Approximate values from a learned model for real and hypothetical materials:

Calculations on Ru5CrSc4 in P4/mmm, tetragonal with ML-r2SCAN yield a predicted E_gap of 0.00 eV.

With ML-r2SCAN, we obtain for TaCr2 on InAlAs2(001) an interfacial energy of 1.00 J m⁻².